ML estimates for real and hypothetical materials (not first-principles results):

With ML-r2SCAN+U, we obtain for Li4MnTiO6 (Ibam) (at 300 K) a lattice thermal conductivity along the c axis of 6.2 W m⁻¹ K⁻¹.
With ML-r2SCAN+SOC, we obtain for Bi3TlO4Cl2 (Amm2) a k-linear conduction-band spin-splitting coefficient of 1.0708 eV Å.
With ML-r2SCAN+rVV10 shifted to the HSE06 gap, we obtain for C8H20N22Te6 (P-1) an energy at which direct absorption first reaches 10 per micrometre of 2.06 eV.
With ML-r2SCAN+rVV10 shifted to the HSE06 gap, we obtain for C17Li14Br2O3 (P-1) an optical anisotropy Δn in the long-wavelength limit of 0.39.
Calculations on As4P20Ru3 (P2_1) (for T = 300 K) with ML-r2SCAN+rVV10 yield a lattice thermal conductivity of 11.4 W m⁻¹ K⁻¹.
With ML-r2SCAN+rVV10, we obtain for Li4Ni3Be4 (Immm) a λ × ρ0 of 12.0 ×10⁻¹⁶ Ω m².
With ML-r2SCAN, we obtain for PtGa2 (I4/mmm) a DOS at the Fermi level of 0.358 per eV per atom.
With ML-r2SCAN+rVV10, we obtain for Al3Mg9Sb2 (P-3m1) an rms electron group velocity at EF of 7.26 ×10⁵ m/s.
With ML-r2SCAN+U shifted to the HSE06 gap, we obtain for WLaCoO6 (P4_2nm) an energy at which direct absorption first reaches 1 per micrometre of 3.27 eV.
Calculations on RbCsSeS (P-62m) with ML-r2SCAN+rVV10 yield a bulk modulus B of 17 GPa.
With ML-r2SCAN, we obtain for Ag2SbTeSe2 (Cmc2_1) a reflectivity at 633 nm of 28.1 %.
With ML-r2SCAN+rVV10 with HSE06 band edges, we obtain for P63/mmc MoSe2(0001) on Fm-3m BaO(100), fit 2 a conduction band offset Ec(MoSe2) − Ec(BaO) of -2.11 eV.